monoclinic KPO$_3$ [P2$_1$/c], Ca at the K position, at the chemical potential limit most favorable to the defect / ML-r2SCAN with HSE06 band edges (remark: further charges may be stable) / defect formation enthalpy with the Fermi energy at midgap: 0.28 eV
RbO(011) [Immm] grown on TaON(100) [P2$_1$/c] / ML-r2SCAN+rVV10 (remark: this method failed a lab check) / separation work: 0.51 J/m^2
trigonal TlHgIrF$_6$ [P312] / ML-r2SCAN / average electron effective mass: 1.00 m_0
orthorhombic Ca$_3$AlP$_3$ [Pnma] / ML-r2SCAN / enthalpy of formation: -1.28 eV atom⁻¹